Properties predicted by machine learning for materials that may not exist (not first-principles results):

ML-r2SCAN run on Y3Al on amorphous Al2O3 (remark: a learned potential made the glass; this method failed a lab check) finished: effective workfunction Φ_eff = 3.4 eV